Surrogate-model predictions

estimated HSE06 predicts that an extra Mn atom between lattice sites with substitutional Si on the Al site as its nearest neighbour in alpha-Al2O3 (remark: shallow levels aren't counted) has a E(+1/0) − E_VBM of 6.03 eV.
surrogate HSE06 predicts that the nearest-neighbour pair of O at a site normally held by Si and a single F atom replacing Si in 4H-SiC has a binding energy (positive if they attract) (F_Si(-1) + O_Si(-2) → F_Si–O_Si(-3)) of 1.9 eV.
surrogate HSE06 gives a nearest-neighbor pair of Hf in place of one Ti atom and a Fe atom occupying a Ti site in anatase TiO2 in I41/amd a binding energy in the neutral charge state of 0.06 eV.
estimated HSE06 predicts that Be on Ga's site next to interstitial Ga in wurtzite GaN (remark: shallow levels aren't counted) has a ε(+2/0) above the valence band maximum of 2.94 eV.
ML-predicted HSE06 gives one Fe atom in an interstitial position next to substitutional F on the P site in zinc-blende InP (remark: shallow levels aren't counted) a transition level for +1/0 relative to the VBM of 0.85 eV.
ML-predicted HSE06 predicts that the N_S-Mn_i complex in molybdenite (MoS2) in P63/mmc has a binding energy (positive if they attract) (N_S(-1) + Mn_i(+1) → N_S–Mn_i(0)) of 1.13 eV.
ML-estimated HSE06 gives F on the O sublattice immediately neighbouring Na substituting for Ga in InGaZnO4 in P2/m (an ordered alloy) (remark: shallow levels aren't counted) a transition level above valence band (0/-1) of 0.71 eV.
estimated HSE06 predicts that a nearest-neighbor pair of a Na_i interstitial and aluminum at a germanium site in germanium has a reaction energy gain for Al_Ge(-1) + Na_i(+1) → Al_Ge–Na_i(0) of 0.38 eV.